ML-r2SCAN+U gives Na3NiO3 (P-1) a distance to the next valence band of its spin of 0.01 eV.
ML-r2SCAN+U+rVV10 gives CuSb2F12 (P-1) a distance to the next valence band of its spin of 0.78 eV.
ML-r2SCAN+U gives BaNi(SO3)2 (Pnma, #62) a distance to the next valence band of its spin of 0.00 eV.
ML-r2SCAN+U gives Sr4CoPoO8 (P-1, #2) a distance to the next valence band of its spin of 0.19 eV.
ML-r2SCAN+U predicts that NpOF2 (Pbam, #55) has a distance to the next valence band of its spin of 0.00 eV.
ML-r2SCAN+U predicts that Mg3MnVO5 (Cm, #8) has a distance to the next valence band of its spin of 0.02 eV.
ML-r2SCAN meta-GGA gives Cs3FrRu2O8 (P-3m1, #164) a distance to the next valence band of its spin of 0.00 eV.
ML-r2SCAN meta-GGA predicts that Ba2Ce2YCu3O8 (C2, #5) has a distance to the next valence band of its spin of 0.02 eV.
ML-r2SCAN+U gives SrNiVO(PO4)2 (Pnma, #62) a distance to the next valence band of its spin of 0.00 eV.
ML-r2SCAN meta-GGA gives Ba4PtRu2O10 (Cmc2_1, #36) a distance to the next valence band of its spin of 0.00 eV.
ML-r2SCAN+U gives Rb3Ba2UO6 (C2/m) a distance to the next valence band of its spin of 1.57 eV.
ML-r2SCAN+U gives Ra2PuTiO6 (I4/mmm, #139) a distance to the next valence band of its spin of 0.08 eV.
ML-r2SCAN+rVV10 gives RbAgOsCl6 (P1, #1) a distance to the next valence band of its spin of 0.32 eV.
ML-r2SCAN+U gives BeCoCr4O8 (F-43m, #216) a distance to the next valence band of its spin of 0.01 eV.
ML-r2SCAN+U gives Sr2CuGeO6 (P-1) a distance to the next valence band of its spin of 0.13 eV.
ML-r2SCAN+U gives CaFeCr2F8 (P-1) a distance to the next valence band of its spin of 0.19 eV.
ML-r2SCAN+rVV10 predicts that Cs2RuF2I4 (Fmmm, #69) has a distance to the next valence band of its spin of 0.31 eV.
ML-r2SCAN+rVV10 gives FrUPo2 (P2_1, #4) a distance to the next valence band of its spin of 0.01 eV.
ML-r2SCAN+U predicts that MnCo2F6 (P4_2/mnm, #136) has a distance to the next valence band of its spin of 0.01 eV.
ML-r2SCAN+rVV10 predicts that RbCrP2S7 (C2, #5) has a distance to the next valence band of its spin of 0.05 eV.
ML-r2SCAN meta-GGA predicts that BaRuF6 (C2) has a distance to the next valence band of its spin of 0.56 eV.
ML-r2SCAN+U gives NiGaF5 (Pnna) a distance to the next valence band of its spin of 0.00 eV.
ML-r2SCAN+U predicts that BaSrCoWO6 (R3m) has a distance to the next valence band of its spin of 0.01 eV.
ML-r2SCAN+rVV10 predicts that Tl2Li2CeTe4 (P-1, #2) has a distance to the next valence band of its spin of 0.13 eV.